Estimates, from a fitted model

Columns: ML-estimated band gap [eV]; ML-estimated thermal conductivity [W/(m K)]; ML-estimated volume per atom V₀ [Å³]; ML-estimated formation energy [eV/atom]
In6Na3PS13: 2.62, 1.2, 23.3, -0.9
Na2NiSnSe2S2: 1.22, 1.1, 23.1, -0.77
In4GeS7: 2.10, 1.2, 22.9, -0.65
In0.94Ga0.06As: 0.46, 11, 27.6, -0.29
Bi4SnS7: 0.82, 0.77, 25.1, -0.36
PbGa2S6Si: 2.78, 0.9, 22.5, -0.8
Zn2BaN2: 1.42, 3.6, 15.41, -0.46
LaZn0.6Sb1.4O0.6: 0.29, 2.4, 24.6, -1.6
CsNaS0.84Te0.16: 3.02, 0.73, 32.0, -1.3
Ga5HO8: 4.76, 6.8, 9.80, -2.1
Ag2Ge0.96Si0.04Te3: 0.27, 0.43, 30.1, -0.10
Ag2HgSe2H4O2: 2.21, 0.63, 15.15, -0.44
Hg0.95Zn0.05Te: 0.13, 1.2, 33.3, -0.17
PrY(SbO4)2: 3.89, 4.0, 13.36, -2.7
GaSc3S6: 2.21, 2.4, 20.6, -1.9
GeTaH7: 3.78, 9, 9.81, 0.13
K0.8Na0.2DySe2: 2.99, 2.1, 28.1, -2.0
TlSb3Te2Se3: 0.51, 0.57, 29.5, -0.25
Zr0.98Ti0.02WO5: 3.81, 3.4, 16.46, -2.8
Ta0.9Nb0.1NO: 2.23, 5.4, 10.91, -2.1
Ni4Nb4K2O15: 2.60, 2.7, 12.49, -2.3
VNb3LiCl11: 1.24, 1.7, 21.7, -1.6
Mg2Si0.7Ge0.3 [Fm-3m]: 0.75, 3.9, 21.4, -0.28
Ta0.58Ga0.42Cu0.78Te2: 0.67, 1.8, 26.3, -0.35
C8.97Sn0.03H10O2: 3.31, 3.3, 9.40, -0.13
Mg1.7Hg0.3S3Se: 2.31, 1.4, 20.6, -1.0
Cs0.75Rb0.25Bi2Cl7 [P-1]: 3.22, 0.38, 30.2, -1.3
Rb2IrI3.42Cl2.58: 1.64, 0.58, 34.0, -1.1
NdV0.92W0.08O3: 1.12, 4.1, 11.79, -3.2
Cd3PS4Br: 2.74, 0.9, 23.6, -0.67
MgNdRbO3: 5.15, 2.2, 15.80, -3.0
AgIn0.9Ga0.1Se2: 1.34, 0.76, 26.9, -0.47